amorphous Y53Si47 oxide; an ML model of a learned potential; volumetric mass density 3.96 g cm⁻³